Surrogate-model predictions

compound; space group; system; method; remark; result
rutile (titanium dioxide); -; (Ag_Ti–As_O) defect complex; ML-estimated HSE06; shallow levels aren't counted; transition level above valence band (+2/0) 2 eV
tetragonal STO; I4/mcm, tetragonal; (Cu_Ti–Ta_Ti) defect complex; surrogate HSE06; shallow levels aren't counted; transition level above valence band (-1/-2) 1.84 eV
hafnon (hafnium silicate); -; (Ge_Hf–In_Si) defect complex; surrogate HSE06; shallow levels aren't counted; transition level above valence band (-1/-3) 5.29 eV
4H-SiC; P63mc; Ga on Si's site next to S on Si's site; ML-predicted HSE06; shallow levels aren't counted; transition level above valence band (0/-1) 2.75 eV
zinc-blende SiGe; -; (Ga_Si–S_Ge) defect complex, ordered alloy; ML-estimated HSE06; shallow levels aren't counted; transition level above valence band (0/-1) 1.05 eV
cadmium telluride; -; (V_Te–F_i) defect complex; estimated HSE06; shallow levels aren't counted; transition level above valence band (+1/-1) 1.36 eV
β-silicon nitride; -; (La_Si–Zr_Si) defect complex; estimated HSE06; shallow levels aren't counted; transition level above valence band (0/-1) 1.36 eV
monoclinic zirconium dioxide; -; (Mg_Zr–W_Zr) defect complex; estimated HSE06; shallow levels aren't counted; transition level above valence band (0/-1) 3.4 eV
HfO2; Pca21; Ca on Hf's site next to interstitial H; ML-predicted HSE06; shallow levels aren't counted; transition level above valence band (+2/+1) 0.5 eV
aluminum nitride; -; (Ca_Al–N_i) defect complex; ML-estimated HSE06; shallow levels aren't counted; transition level above valence band (+2/+1) 1.05 eV
alpha-Al2O3; R-3c; Y on Al's site next to interstitial H; ML-estimated HSE06; shallow levels aren't counted; transition level above valence band (+1/-1) 5.42 eV
β-gallium(III) oxide; C2/m, monoclinic; (Mg_Ga–Na_Ga) defect complex; estimated HSE06; shallow levels aren't counted; transition level above valence band (-1/-2) 1.65 eV
alpha-quartz SiO2; P3221; Se on O's site next to interstitial H; ML-HSE06; shallow levels aren't counted; transition level above valence band (+1/-1) 5.06 eV
cubic Sc2O3; Ia-3; Zr on Sc's site next to interstitial N; surrogate HSE06; shallow levels aren't counted; transition level above valence band (+2/0) 2.22 eV
gallium nitride; -; (Hf_Ga–H_i) defect complex; ML-estimated HSE06; shallow levels aren't counted; transition level above valence band (+2/0) 2.1 eV
HfZrO4; Pc; Al on Zr's site next to I on O's site, an ordered alloy; surrogate HSE06; shallow levels aren't counted; transition level above valence band (+2/0) 1.43 eV
silicon; -; (Mo_Si–Pd_Si) defect complex; ML-predicted HSE06; shallow levels aren't counted; transition level above valence band (0/-1) 1.01 eV
hexagonal lanthana; P-3m1, trigonal; (Mo_La–Mo_La) defect complex; ML-HSE06; shallow levels aren't counted; transition level above valence band (+3/+2) 2.37 eV
2H-MoS2; P63/mmc; Ti on Mo's site next to Ti on Mo's site; estimated HSE06; shallow levels aren't counted; transition level above valence band (-2/-3) 1.26 eV
bixbyite indium(III) oxide; -; (Mg_In–P_O) defect complex; surrogate HSE06; shallow levels aren't counted; transition level above valence band (+2/0) 2.32 eV
ceria (cerium dioxide); Fm-3m, cubic; (Sc_Ce–Cr_i) defect complex; estimated HSE06; shallow levels aren't counted; transition level above valence band (+2/+1) 2.16 eV
2H-tungsten diselenide; -; (Cl_Se–La_W) defect complex; surrogate HSE06; shallow levels aren't counted; transition level above valence band (+1/0) 0.09 eV
indium phosphide; -; (Al_In–Fe_In) defect complex; estimated HSE06; shallow levels aren't counted; transition level above valence band (0/-1) 0.72 eV
rutile tin dioxide; -; (C_Sn–Ca_Sn) defect complex; ML-HSE06; shallow levels aren't counted; transition level above valence band (-1/-2) 1.71 eV